Properties predicted by machine learning for materials that may not exist (not calculations).

Crystal & Space group & Theory & Static dielectric constant ε0 \\
\hline
NiBa3O4 & R-3, no. 148 & ML-r²SCAN+U, with HSE06's ε∞ & 22.9 \\
cadmium aluminum sulfide & Aea2, no. 41 & ML-r²SCAN & 7.5 \\
ZnCa11Sb3AsP4 & P21/c, no. 14 & ML-r²SCAN and r²SCAN+rVV10 & 17.4 \\
IrFe2F9 & P-1, no. 2 & ML-r²SCAN+U and HSE06 & 6.42 \\
ScSbO4 & I41/a, no. 88 & ML-r²SCAN & 22.0 \\
HoCaO2Cl & P21/m, no. 11 & ML-r²SCAN & 10.7 \\
CdErRbTe3 & Cmcm, no. 63 & ML-r²SCAN and r²SCAN+rVV10 & 12.1 \\
monocalcium silicate & P212121, no. 19 & ML-r²SCAN+U & 8.3 \\
BiMg2BaSb & P3m1, no. 156 & ML-r²SCAN and r²SCAN+rVV10 & 14.8 \\
Na6O9Mo2 & Fm-3m, no. 225 & ML-r²SCAN & 5.88 \\
MoMnCa2O6 & C2, no. 5 & ML-r²SCAN & 28.1 \\
Sc2Cs3Br9 & R-3c, no. 167 & ML-r²SCAN and r²SCAN+rVV10 & 7.1 \\
NH4NaPO3F·H2O & Pc, no. 7 & ML-r²SCAN and r²SCAN+rVV10 & 5.12 \\
Bi2Ca4O9 & R32, no. 155 & ML-r²SCAN and HSE06 & 11.0 \\
Sc2Ge2O7 & P21/c & ML-r²SCAN+rVV10 & 11.5 \\
ZrMg2O4 & C2/m, no. 12 & ML-r²SCAN & 14.6 \\
W3Ni2Cs2O12 & C2/m, no. 12 & ML-r²SCAN+U and HSE06 & 7.9 \\
NiInHfPO7 & Pmc21, no. 26 & ML-r²SCAN+U and HSE06 & 14.0 \\
Ga6Cd2S11 & Pnma, no. 62 & ML-r²SCAN & 9.7 \\
nickel(II) tellurite & Pnma, no. 62 & ML-r²SCAN+U and HSE06 & 16.0 \\
Cs2PaNbS10 & P21/c & ML-r²SCANh & 8.8 \\
Sn2TiCaO5 & Cmcm, no. 63 & ML-PBE0 & 22.7 \\
K3Y5O10H2 & P-421c, no. 114 & ML-r²SCANh & 15.0 \\
NiSr10As4SO8 & P-1, no. 2 & ML-r²SCAN+U & 17.2 \\